Estimated by a model fitted to DFT

Q: What does ML-estimated r²SCAN+rVV10 give for P2/c GdTaO4(001) on R-3c IrF3(01-12)?
A: The ideal work of separation is 1.9 J m⁻².